Estimated by a model fitted to DFT

We ran estimated hybrid DFT (HSE06) on the W_Al–Ca_Al complex in sapphire (Al2O3) and found that its binding energy for Ca_Al⁻ + W_Al⁰ -> (Ca_Al–W_Al)⁻ (energy released on pairing) is 0.17 eV.
When the K_i–Nb_Hf complex in ferroelectric orthorhombic HfO2 is calculated with ML-predicted hybrid DFT (HSE06) (remark: shallow levels aren't counted), the (3−/4−) thermodynamic transition level below the conduction band edge is 0.36 eV.